ML-r2SCAN meta-GGA gives the (210) surface of HfCd9CuPd6 (P4/mmm) a surface energy of 1.16 J/m².

ML-r2SCAN meta-GGA gives a (110)-oriented surface of C1 Hf1 Zr1 (F$\bar{4}$3m, no. 216) a surface energy of 2.25 J/m².

ML-r2SCAN meta-GGA gives the (0001) surface of Bi2TiB4S (P-6m2) a surface energy of 0.07 J/m².

ML-r2SCAN meta-GGA gives a (10$\bar{1}$2)-oriented surface of H9 La1 Yb3 (P3m1, no. 156) a surface energy of 0.81 J/m².